Throughout this document, values are a machine-learned model's estimates of what the named functional would produce, not calculations or measurements. Some random noise has been added.

ML-DFT-HSE06 neutral-pair binding energy (positive when the pair is more stable than its separate neutral parts) for a single lithium atom replacing Te directly beside an extra silver atom on the monolayer in monolayer MoTe2: 1.6 eV.
We report the ML-DFT-r2SCAN relaxed separation energy per unit area for a layer of Rh(001) on a substrate of B-terminated NbB2(0001) (aluminium diboride type) with 5.2 atoms/nm² of fluorine sandwiched between them (remark: not checked against measurements) as 1.4 J m-2.
With exchange and correlation described by ML-DFT-r2SCAN, the relaxed work of separation (impurity left on the energetically preferred surface) for Cd(0001) deposited over 9.8e14 atoms/cm² of phosphorus on LiNbO3(11-20) (lithium niobate type) (remark: not checked against measurements) is 0.3 J m-2.
Property: E_b (neutral defects, positive if bound); system: Sr_Ga-Mo_Ga in wurtzite gallium nitride (P63mc); ML-DFT-HSE06 value: 1.6 eV.
As for a complex of one vacancy and one P and three S on adjoining lattice sites in α-germanium, the vacancy-dopant cluster binding energy (amount by which the neutral cluster lies below all its isolated neutral parts) with ML-DFT-HSE06 comes out at about 8.0 eV.
The ML-DFT-r2SCAN result for the segregation energy (best interface site versus semiconductor bulk, negative values favour pile-up) of a single sulfur atom replacing Si at the buried interface of Ca-covered Si(100) (remark: an idealized interface) is about -4.5 eV.
The E_bind (neutral defects, > 0 is attractive) obtained with ML-DFT-HSE06 for Bi on Se's site next to Si on Se's site in 2H-WSe2 (P63/mmc) is 0.3 eV.
We report the ML-DFT-HSE06 vacancy-dopant cluster binding energy (amount by which the neutral cluster lies below all its isolated neutral parts) for a vacancy decorated with one Sb and two N on adjacent substitutional sites in diamond-cubic germanium as 4.6 eV.
ML-DFT-HSE06 | the In–vacancy complex (InB–VAs) in zinc-blende boron monoarsenide | binding energy (positive if they attract) (between neutral defects) | 3.66 eV
For a system consisting of an As–Ni defect pair (As_Te–Ni_i) in zinc-blende cadmium telluride (F-43m), the ML-DFT-HSE06 complex binding energy (neutral pair from neutral constituents, energy cost of separating the pair) is about 1.2 eV.
Property: binding energy of the complex for neutral pair from neutral constituents (> 0 is attractive); system: a Ti interstitial defect neighboring P substituting for S in tungstenite (tungsten disulfide) (P63/mmc, hexagonal); ML-DFT-HSE06 value: 2.43 eV.
